{"compound": "MoMnAlC", "space_group": "P-3m1", "method": "ML-DFT (r2SCAN)", "plasma frequency [eV]": 3.6}
{"compound": "RhIn4", "space_group": "P4/nbm", "method": "ML-r2SCAN+rVV10", "plasma frequency [eV]": 5.1}